Estimated by a model fitted to DFT

1. monoclinic hafnium dioxide, iron interstitial migration, charge state 0: surrogate HSE06 migration barrier 2.35 eV